Crystal & Symmetry & Functional & Result \\
\hline
CuMnScSe3 & Cm & ML-r²SCAN+rVV10 & average sound speed v$_{avg}$ 2.47 km/s \\
TaMoSi$_{2}$C$_{5}$ & Fm$\bar{3}$m & ML-r2SCAN & crystallographic density D$_{x}$ 7.19 g/cm3 \\